# Learned estimates of DFT results (not first-principles results)

Sc5Si3 on β-Ga2O3(-201)
functional: ML-r²SCAN with HSE06 band edges
remark: this method failed a lab check
E$_c$ − E$_F$ at the interface: -0.27 eV